Compound  Theory  Remark  Result
amorphous Ti0.7Nb0.3O2.15 on monolayer WSe2  ML-r2SCAN with hybrid band edges  a learned potential made the glass; this method failed a lab check  E<sub>c</sub>(Ti<sub>0.7</sub>Nb<sub>0.3</sub>O<sub>2.15</sub>) - E<sub>c</sub>(WSe<sub>2</sub>) -0.40 eV
a-In<sub>2</sub>O<sub>3</sub> on top of GaAs  ML-r2SCAN with hybrid band edges  a learned potential made the glass; this method failed a lab check  E<sub>c</sub>(In<sub>2</sub>O<sub>3</sub>) - E<sub>c</sub>(GaAs) -1.39 eV
a-P<sub>0.9</sub>Ta<sub>0.1</sub>O<sub>2.5</sub> on top of 1L-MoS<sub>2</sub>  ML-r2SCAN with hybrid band edges  a learned potential made the glass; this method failed a lab check  E<sub>c</sub>(P<sub>0.9</sub>Ta<sub>0.1</sub>O<sub>2.5</sub>) - E<sub>c</sub>(MoS<sub>2</sub>) 2.21 eV
a-Ca<sub>0.9</sub>Hf<sub>0.1</sub>O<sub>1.1</sub> on top of 1L-WSe<sub>2</sub>  ML-r2SCAN with hybrid band edges  a learned potential made the glass; this method failed a lab check  E<sub>c</sub>(Ca<sub>0.9</sub>Hf<sub>0.1</sub>O<sub>1.1</sub>) - E<sub>c</sub>(WSe<sub>2</sub>) 2.61 eV
amorphous Al0.9Ca0.1O1.45 on InP  ML-r2SCAN with hybrid band edges  a learned potential made the glass; this method failed a lab check  E<sub>c</sub>(Al<sub>0.9</sub>Ca<sub>0.1</sub>O<sub>1.45</sub>) - E<sub>c</sub>(InP) 2.86 eV
a-Lu<sub>0.6</sub>P<sub>0.4</sub>O<sub>1.9</sub> on top of 1L-MoS<sub>2</sub>  ML-r2SCAN with hybrid band edges  a learned potential made the glass; this method failed a lab check  E<sub>c</sub>(Lu<sub>0.6</sub>P<sub>0.4</sub>O<sub>1.9</sub>) - E<sub>c</sub>(MoS<sub>2</sub>) 3.25 eV
a-TaO<sub>1.82</sub>N<sub>0.45</sub> on top of InAs  ML-r2SCAN with hybrid band edges  a learned potential made the glass; this method failed a lab check  E<sub>c</sub>(Ta<sub>1</sub>O<sub>1.82</sub>N<sub>0.45</sub>) - E<sub>c</sub>(InAs) 2.21 eV
a-Lu<sub>2</sub>Ti<sub>2</sub>O<sub>7</sub> on top of 4H-SiC  ML-r2SCAN with hybrid band edges  a learned potential made the glass; this method failed a lab check  E<sub>c</sub>(Lu<sub>2</sub>Ti<sub>2</sub>O<sub>7</sub>) - E<sub>c</sub>(4H-SiC) -0.16 eV
a-Mg<sub>0.6</sub>Hf<sub>0.4</sub>O<sub>0.85</sub>N<sub>0.37</sub> on top of 1L-WSe<sub>2</sub>  ML-r2SCAN with hybrid band edges  a learned potential made the glass; this method failed a lab check  E<sub>c</sub>(Mg<sub>0.6</sub>Hf<sub>0.4</sub>O<sub>0.85</sub>N<sub>0.37</sub>) - E<sub>c</sub>(WSe<sub>2</sub>) 2.04 eV
a-B<sub>0.7</sub>Si<sub>0.3</sub>O<sub>0.37</sub>N<sub>0.86</sub> on top of 4H-SiC  ML-r2SCAN with hybrid band edges  a learned potential made the glass; this method failed a lab check  E<sub>c</sub>(B<sub>0.7</sub>Si<sub>0.3</sub>O<sub>0.37</sub>N<sub>0.86</sub>) - E<sub>c</sub>(4H-SiC) 2.61 eV
a-Sc<sub>0.8</sub>Ta<sub>0.2</sub>O<sub>1.7</sub> on top of GaN  ML-r2SCAN with hybrid band edges  a learned potential made the glass; this method failed a lab check  E<sub>c</sub>(Sc<sub>0.8</sub>Ta<sub>0.2</sub>O<sub>1.7</sub>) - E<sub>c</sub>(GaN) 1.67 eV
amorphous Ga0.7Zr0.3O1.65 on GaN  ML-r2SCAN with hybrid band edges  a learned potential made the glass; this method failed a lab check  E<sub>c</sub>(Ga<sub>0.7</sub>Zr<sub>0.3</sub>O<sub>1.65</sub>) - E<sub>c</sub>(GaN) 0.91 eV
amorphous Al0.9Sn0.1O1.55 on 4H-SiC  ML-r2SCAN with hybrid band edges  a learned potential made the glass; this method failed a lab check  E<sub>c</sub>(Al<sub>0.9</sub>Sn<sub>0.1</sub>O<sub>1.55</sub>) - E<sub>c</sub>(4H-SiC) 0.07 eV
a-Lu<sub>0.5</sub>Be<sub>0.5</sub>O<sub>1.5</sub>N<sub>0.17</sub> on top of GaN  ML-r2SCAN with hybrid band edges  a learned potential made the glass; this method failed a lab check  E<sub>c</sub>(Lu<sub>0.5</sub>Be<sub>0.5</sub>O<sub>1.5</sub>N<sub>0.17</sub>) - E<sub>c</sub>(GaN) 1.92 eV
amorphous Zr0.8Al0.2O1.38N0.35 on 4H-SiC  ML-r2SCAN with hybrid band edges  a learned potential made the glass; this method failed a lab check  E<sub>c</sub>(Zr<sub>0.8</sub>Al<sub>0.2</sub>O<sub>1.38</sub>N<sub>0.35</sub>) - E<sub>c</sub>(4H-SiC) 0.00 eV
amorphous Dy2Zr2O7 on GaN  ML-r2SCAN with hybrid band edges  a learned potential made the glass; this method failed a lab check; 4f levels left out  E<sub>c</sub>(Dy<sub>2</sub>Zr<sub>2</sub>O<sub>7</sub>) - E<sub>c</sub>(GaN) 1.46 eV
amorphous Sc0.7Y0.3O1.5 on InGaAs2  ML-r2SCAN with hybrid band edges  a learned potential made the glass; this method failed a lab check  E<sub>c</sub>(Sc<sub>0.7</sub>Y<sub>0.3</sub>O<sub>1.5</sub>) - E<sub>c</sub>(InGaAs<sub>2</sub>) 2.77 eV
a-Y<sub>0.7</sub>Si<sub>0.3</sub>O<sub>1.41</sub>N<sub>0.16</sub> on top of GaN  ML-r2SCAN with hybrid band edges  a learned potential made the glass; this method failed a lab check  E<sub>c</sub>(Y<sub>0.7</sub>Si<sub>0.3</sub>O<sub>1.41</sub>N<sub>0.16</sub>) - E<sub>c</sub>(GaN) 2.05 eV
a-Sn<sub>0.9</sub>Ba<sub>0.1</sub>O<sub>1.9</sub> on top of 1L-MoS<sub>2</sub>  ML-r2SCAN with hybrid band edges  a learned potential made the glass; this method failed a lab check  E<sub>c</sub>(Sn<sub>0.9</sub>Ba<sub>0.1</sub>O<sub>1.9</sub>) - E<sub>c</sub>(MoS<sub>2</sub>) -0.99 eV
a-In<sub>0.8</sub>Nb<sub>0.2</sub>O<sub>1.7</sub> on top of Si<sub>3</sub>Ge  ML-r2SCAN with hybrid band edges  a learned potential made the glass; this method failed a lab check  E<sub>c</sub>(In<sub>0.8</sub>Nb<sub>0.2</sub>O<sub>1.7</sub>) - E<sub>c</sub>(Si<sub>3</sub>Ge) -0.68 eV
a-La<sub>0.8</sub>Sn<sub>0.2</sub>O<sub>1.6</sub> on top of SiGe  ML-r2SCAN with hybrid band edges  a learned potential made the glass; this method failed a lab check  E<sub>c</sub>(La<sub>0.8</sub>Sn<sub>0.2</sub>O<sub>1.6</sub>) - E<sub>c</sub>(SiGe) 1.69 eV
a-ErScO<sub>3</sub> on top of GaN  ML-r2SCAN with hybrid band edges  a learned potential made the glass; this method failed a lab check; 4f levels left out  E<sub>c</sub>(ErScO<sub>3</sub>) - E<sub>c</sub>(GaN) 1.55 eV
a-Al<sub>0.6</sub>Lu<sub>0.4</sub>O<sub>1.5</sub> on top of GaN  ML-r2SCAN with hybrid band edges  a learned potential made the glass; this method failed a lab check  E<sub>c</sub>(Al<sub>0.6</sub>Lu<sub>0.4</sub>O<sub>1.5</sub>) - E<sub>c</sub>(GaN) 2.04 eV
a-Tm<sub>0.8</sub>Ta<sub>0.2</sub>O<sub>1.7</sub> on top of 1L-WSe<sub>2</sub>  ML-r2SCAN with hybrid band edges  a learned potential made the glass; this method failed a lab check; 4f levels left out  E<sub>c</sub>(Tm<sub>0.8</sub>Ta<sub>0.2</sub>O<sub>1.7</sub>) - E<sub>c</sub>(WSe<sub>2</sub>) 2.25 eV
amorphous Al0.5P0.5O1.45N0.36 on monolayer WS2  ML-r2SCAN with hybrid band edges  a learned potential made the glass; this method failed a lab check  E<sub>c</sub>(Al<sub>0.5</sub>P<sub>0.5</sub>O<sub>1.45</sub>N<sub>0.36</sub>) - E<sub>c</sub>(WS<sub>2</sub>) 2.27 eV
amorphous Er2Ge2O7 on AlGaAs2  ML-r2SCAN with hybrid band edges  a learned potential made the glass; this method failed a lab check; 4f levels left out  E<sub>c</sub>(Er<sub>2</sub>Ge<sub>2</sub>O<sub>7</sub>) - E<sub>c</sub>(AlGaAs<sub>2</sub>) 0.62 eV
a-Ga<sub>0.6</sub>Ho<sub>0.4</sub>O<sub>1.5</sub> on top of 1L-MoS<sub>2</sub>  ML-r2SCAN with hybrid band edges  a learned potential made the glass; this method failed a lab check; 4f levels left out  E<sub>c</sub>(Ga<sub>0.6</sub>Ho<sub>0.4</sub>O<sub>1.5</sub>) - E<sub>c</sub>(MoS<sub>2</sub>) 1.66 eV
a-Sc<sub>2</sub>O<sub>3</sub> on top of GaAs  ML-r2SCAN with hybrid band edges  a learned potential made the glass; this method failed a lab check  E<sub>c</sub>(Sc<sub>2</sub>O<sub>3</sub>) - E<sub>c</sub>(GaAs) 1.92 eV
a-Dy<sub>0.8</sub>Si<sub>0.2</sub>O<sub>1.6</sub> on top of 1L-WSe<sub>2</sub>  ML-r2SCAN with hybrid band edges  a learned potential made the glass; this method failed a lab check; 4f levels left out  E<sub>c</sub>(Dy<sub>0.8</sub>Si<sub>0.2</sub>O<sub>1.6</sub>) - E<sub>c</sub>(WSe<sub>2</sub>) 2.60 eV
a-Ba<sub>0.8</sub>La<sub>0.2</sub>O<sub>1.1</sub> on top of 4H-SiC  ML-r2SCAN with hybrid band edges  a learned potential made the glass; this method failed a lab check  E<sub>c</sub>(Ba<sub>0.8</sub>La<sub>0.2</sub>O<sub>1.1</sub>) - E<sub>c</sub>(4H-SiC) -0.49 eV
amorphous ErAlO3 on 4H-SiC  ML-r2SCAN with hybrid band edges  a learned potential made the glass; this method failed a lab check; 4f levels left out  E<sub>c</sub>(ErAlO<sub>3</sub>) - E<sub>c</sub>(4H-SiC) 0.64 eV
amorphous Mg0.7Hf0.3O1.3 on 4H-SiC  ML-r2SCAN with hybrid band edges  a learned potential made the glass; this method failed a lab check  E<sub>c</sub>(Mg<sub>0.7</sub>Hf<sub>0.3</sub>O<sub>1.3</sub>) - E<sub>c</sub>(4H-SiC) 0.35 eV